| Formula | Symmetry | Theory | Hole mass [m_e] |
|---|---|---|---|
| HgC2NH8Cl3 | P21/m | ML-r²SCAN+rVV10 | 2.75 |
| monoclinic Cu2Ge2O5 | C2, No. 5 | ML-r2SCAN | 5.8 |